None of the values below was calculated or measured; each is a machine-learned estimate of what the named method would yield. Some random noise has been added.

For the relaxed work of separation (cost per unit area of detaching the film, with the impurity on the more favourable face) for the W(110)/Al2SiO5(001) interface with 8.2e14 atoms/cm² of O (remark: this method failed a lab check: a work of adhesion's change between two substrates), the ML-r2SCAN+rVV10 value is about 1.3 J/m2.
The work of separation (relaxed separated slabs minus the joined interface, per unit area, with the impurity on its preferred side) for Ti(0001) bonded to ScN(001) with F at an areal density of 4.0 nm^-2 in between (remark: not checked against measurements), according to ML-r²SCAN, is 2.38 J/m2.
When the Co(0001)-on-rutile-structured TiO2(100) interface carrying 8.6 O atoms per square nanometre (remark: not checked against measurements) is treated with ML-r²SCAN, the relaxed work of separation is 0.1 J/m2.
The ML-HSE06 number for the binding energy of the complex (positive if bound) for neutral pair from neutral constituents of the (W_i + Br_O) complex in cubic Sc2O3 (Ia-3) is about -1.4 eV.
The ML-HSE06 result for the binding energy of the complex for neutral defects (isolated defects minus complex) of Fe on Si's site next to P on Si's site in zinc-blende SiGe (F-43m, an ordered alloy) is 1.3 eV.
The ML-r2SCAN+rVV10 number for the work of adhesion (energy per area to part the interface into relaxed surfaces, leaving the impurity where the energy is lower) of CuAu(101) on MoB(112) with 3.9 atoms/nm² of Ti between them (remark: this method has passed no lab check, and failed one on pairs that react) is 3.0 J/m2.
The predicted work of adhesion (energy per area to part the interface into relaxed surfaces, leaving the impurity where the energy is lower) for a film of Ni(111) on β-gallia-structured Al2O3(100) with 1.2e15 H atoms per square centimetre at the interface (remark: not checked against measurements), using ML-r²SCAN, is 0.0 J/m2.
We report the ML-HSE06 incremental binding energy (separate cluster and interstitial minus the combined complex, all neutral) for the defect in α-Ge made by adding the Li_i defect to a cluster of four Zn substituted next to a vacancy as 1.4 eV.
The ML-HSE06 prediction for the binding energy (positive if they attract) (between neutral defects) of vanadium incorporated on the Si sublattice complexed with Na at an interstitial site in zinc-blende GeSi (modeled as an ordered alloy) is about 0.7 eV.
Next is Cu substituting for Te as a nearest neighbour of the V_Mo defect in 1L-MoTe2, where ML-HSE06 puts the defect-pair binding energy (all species neutral, positive for attraction) at 1.5 eV.
If ML-r²SCAN is used for V(110) on TeO2(101) with H at 1/4 monolayer coverage where the two meet (remark: not checked against measurements), the resulting relaxed work of separation is 4.1 J/m2.
According to ML-r²SCAN, the segregation energy (dopant energy at the best interface site minus that inside the semiconductor) for interstitial vanadium at the La3Sn7 (relaxed from COD 1563210)/SiGe(100) interface (remark: an idealized interface) equals -1.06 eV.
For reference, the ML-r2SCAN+rVV10 impurity-modified work of separation for the TiN(001)-on-NiGe(210) interface carrying a sheet density of 1.2e15 Mg atoms per cm² (remark: this method has passed no lab check, and failed one on pairs that react) is 1.61 J/m2.
Within the ML-r2SCAN+rVV10 approximation, the relaxed film-substrate work of separation for a layer of Ca(001) on a substrate of β-gallia-structured Ga2O3(100) with 0.83 ML of Mg sandwiched between them (remark: this method failed a lab check: a work of adhesion's change between two substrates) takes the value about 1.60 J/m2.
In the case of the Pt-Ga pair (Pt_i–Ga_Si) in Si-I, the pair binding energy (neutral defects, energy cost of separating the pair) from ML-HSE06 is about 1.6 eV.
Within the ML-HSE06 approximation, the binding energy (positive if they attract) (between neutral defects) for the complex formed by a vacancy on the hafnium sublattice and a native oxygen interstitial in hafnium(IV) silicate (HfSiO4) (I41/amd, #141) takes the value about 3.99 eV.
The ML-HSE06 value of the binding energy of the complex (energy released on pairing) for neutral defects for a complex of a substitutional W impurity and a substitutional Br impurity (WC–BrC) in cubic diamond (C) is 4.99 eV.
